Estimates for ideal, clean interfaces

crystal & method & remark & work of separation [J/m²] \\
\hline
Pbam Ru5Si3(100) on Cmcm ZrSi(111) & ML-predicted r²SCAN+rVV10 & - & 3.88 \\
TaB(010) [Cmcm]/MgV$_{2}$O$_{6}$(001) [C2/m] & ML-predicted r²SCAN+rVV10 & this method failed a lab check: work of separation & 3.12 \\